Estimated by a model fitted to DFT

monoclinic ZrO2, Ti replacing a Zr atom paired with a W_Zr substitution / ML-estimated HSE06 / binding energy for Ti_Zr(0) + W_Zr(+2) → Ti_Zr–W_Zr(+2) 0.25 eV
InGaZnO4 (space group P2/m), Ba-on-Zn substitution adjacent to the O interstitial, an ordered alloy / ML-estimated HSE06 / binding energy (positive if they attract) (Ba_Zn(0) + O_i(-2) → Ba_Zn–O_i(-2)) 0.77 eV